Estimated by a model fitted to DFT

Calculations on a phosphorus–magnesium defect pair (P_Si–Mg_C) in 3C-silicon carbide with ML-estimated HSE06 (remark: shallow levels aren't counted) yield a (2+/+) double donor level above the valence band of 0.32 eV.

With ML-HSE06, we obtain for a vacancy of Hf next to interstitial Fe in monoclinic HfO2 (space group P21/c) (remark: shallow levels aren't counted) a (-/2-) double acceptor level above the valence band of 2.46 eV.

Calculations on a carbon–aluminum defect pair (C_O–Al_Sn) in rutile tin dioxide with ML-estimated HSE06 yield an E_bind (positive = bound) for Fermi energy at mid-gap of 3.21 eV.

Calculations on a chlorine–arsenic defect pair (Cl_i–As_Ga) in ZB gallium arsenide with ML-HSE06 (remark: shallow levels aren't counted) yield a (0/-) acceptor level above the valence band of 0.94 eV.

With ML-estimated HSE06, we obtain for a manganese–barium defect pair (Mn_B–Ba_B) in cubic boron arsenide (remark: shallow levels aren't counted) a (+/0) donor level above the valence band of 0.62 eV.

Calculations on C on N's site next to Li on B's site in BN (space group F-43m) with estimated HSE06 yield an E_bind (positive = bound) for C_N′ + Li_B′ ⇌ (C_N-Li_B)′′ of -0.4 eV.

With ML-predicted HSE06, we obtain for Ta on In's site next to W on In's site in bixbyite In2O3 (space group Ia-3) (remark: shallow levels aren't counted) a (5+/4+) transition level above the valence band of 2.01 eV.

With surrogate HSE06, we obtain for a hydrogen–magnesium defect pair (H_i–Mg_Al) in cubic aluminum arsenide (remark: shallow levels aren't counted) a (0/2-) transition level above the valence band of 1.58 eV.

With surrogate r2SCAN, we obtain for diffusion of interstitial boron in β-gallium oxide (space group #12) (q = +1) a migration barrier of 1.36 eV.

Calculations on Cr migration by the interstitial mechanism in Si2N2O (space group Cmc21) (orthorhombic, charge 0) with estimated r2SCAN yield a migration barrier of 0.38 eV.

Calculations on a lithium–carbon defect pair (Li_i–C_Ga) in zincblende gallium phosphide (space group #216) with surrogate HSE06 yield an E_bind (positive = bound) for C_Ga• + Li_i• ⇌ (C_Ga-Li_i)•• of -0.16 eV.

With ML-HSE06, we obtain for a copper–aluminum defect pair (Cu_Si–Al_Si) in α-quartz silica (space group #154) an E_bind (positive = bound) for Al_Si′ + Cu_Si′ ⇌ (Al_Si-Cu_Si)′′ of -0.19 eV.

With ML-HSE06, we obtain for an yttrium–copper defect pair (Y_Hf–Cu_Si) in tetragonal hafnium silicate (HfSiO4) (space group #141) an E_bind (positive = bound) for Cu_Si′ + Y_Hf′ ⇌ (Cu_Si-Y_Hf)′′ of -0.05 eV.

Calculations on a vacancy–lutetium defect pair (V_Al–Lu_Al) in theta-alumina with surrogate HSE06 (remark: shallow levels aren't counted) yield a (2-/3-) triple acceptor level above the valence band of 2.4 eV.

With ML-predicted HSE06, we obtain for a sodium–niobium defect pair (Na_i–Nb_C) in diamond (carbon) an E_bind (positive = bound) for Nb_C• + Na_i• ⇌ (Nb_C-Na_i)•• of -0.5 eV.

With ML-estimated HSE06, we obtain for Cl on O's site next to Mg on Ti's site in rutile TiO2 (space group P42/mnm) an E_bind (positive = bound) for neutral pair from neutral constituents of 3.22 eV.

With ML-predicted HSE06, we obtain for Lu on Zr's site next to Sc on Zr's site in monoclinic ZrO2 (space group P21/c) (remark: shallow levels aren't counted) a (0/2-) transition level above the valence band of 1.13 eV.

Calculations on a phosphorus–gallium defect pair (P_Zr–Ga_Hf) in monoclinic ordered Hf0.5Zr0.5O2 (space group #7) (modeled as an ordered alloy) with ML-predicted HSE06 yield an E_bind (positive = bound) for Ga_Hf′′ + P_Zr′′′ ⇌ (Ga_Hf-P_Zr)′′′′′ of -0.1 eV.

Calculations on I on F's site next to interstitial Be in CaF2 (space group Fm-3m) with surrogate HSE06 (remark: shallow levels aren't counted) yield a (2+/0) transition level above the valence band of 6.64 eV.

Calculations on a lithium–indium defect pair (Li_Be–In_Be) in bromellite (beryllium oxide) with ML-HSE06 (remark: shallow levels aren't counted) yield a (0/2-) transition level above the valence band of 7.86 eV.

Calculations on a lithium–iron defect pair (Li_Al–Fe_Al) in wurtzite aluminum nitride with ML-predicted HSE06 yield an E_bind (positive = bound) for Fe_Al× + Li_Al× ⇌ (Fe_Al-Li_Al)× of 0.4 eV.

With ML-predicted HSE06, we obtain for the tellurium–vacancy pair (V_Ge–Te_Ge) in α-germanium (remark: shallow levels aren't counted) a (+/0) donor level above the valence band of 0.02 eV.

With ML-HSE06, we obtain for Mg on Zn's site next to P on Zn's site in wurtzite ZnO (space group P63mc) (remark: shallow levels aren't counted) a (3+/+) transition level above the valence band of 1.74 eV.

Calculations on a lithium–arsenic defect pair (Li_Zn–As_Se) in sphalerite zinc selenide with ML-HSE06 (remark: shallow levels aren't counted) yield a (+/0) donor level above the valence band of 0.01 eV.